These calculated values have been blurred a little, so none is exact

Crystal; Case; Functional; (-3/-1) charge transition level below the CBM [eV]
monoclinic hafnium(IV) oxide; indium on the hafnium site neighboring tin on the hafnium site (In_Hf–Sn_Hf); approximate hybrid DFT (HSE06); 0.66